Within ML-HSE06, RaCr$_{2}$VO$_{6}$ (Cmcm) is found to have an estimated energy band gap of 3.11 eV.
Cu2MgGeSe3S (Cm) was studied in ML-HSE06+D3, where its estimated energy band gap equals 1.49 eV.
SrCuScS3 (P21/m) was studied in ML-HSE06, where its estimated energy band gap equals 1.45 eV.
Within ML-HSE06, FrRb2LiMgAt4Cl2 (R-3c) is found to have an estimated energy band gap of 3.39 eV.
LiMgBS$_{3}$ (Cc) was studied in ML-HSEsol, where its estimated energy band gap equals 3.91 eV.
Zr$_{3}$Ni$_{3}$Sb$_{4}$ (I-43d) was studied in ML-HSE06, where its estimated energy band gap equals 0.78 eV.
Within ML-DD-r2SCANH with spin-orbit coupling, RbInTeSe (Ima2) is found to have an estimated energy band gap of 2.85 eV.
MoGeSe$_{2}$S$_{2}$ (P3m1) was studied in ML-DD-RSH-CAM with spin-orbit coupling, where its estimated energy band gap equals 0.76 eV.
CuMoO4 (Cmcm) was studied in an ML model of an optimally tuned hybrid with spin-orbit coupling, where its estimated energy band gap equals 3.81 eV.
FeSn$_{2}$TaO$_{6}$ (R3) was studied in ML-DD-RSH-CAM with spin-orbit coupling, where its estimated energy band gap equals 2.88 eV.
Within ML-HSE06, Zn$_{3}$TiO$_{5}$ (Pmn2$_{1}$) is found to have an estimated energy band gap of 3.44 eV.
Within ML-GW (G0W0 from r2SCAN), Y$_{3}$TaO$_{7}$ (Cmcm) is found to have an estimated energy band gap of 5.65 eV.
Within ML-HSE06, Sr$_{2}$ZrGeO$_{6}$ (R-3) is found to have an estimated energy band gap of 6.08 eV.
Mn2GaPaO6 (R3) was studied in ML-HSE06, where its estimated energy band gap equals 3.60 eV.
Ba$_{2}$NiH$_{5}$ (P4/nmm) was studied in ML-DD-r2SCANH with spin-orbit coupling, where its estimated energy band gap equals 1.31 eV.
Within ML-HSE06, KPbAl2SnP4 (P63mc) is found to have an estimated energy band gap of 0.00 eV.